crystal & theory & remark & modulus of elasticity [GPa] \\
\hline
amorphous La52Te48 oxide & ML-r²SCAN+rVV10 & a learned potential made the glass & 50 \\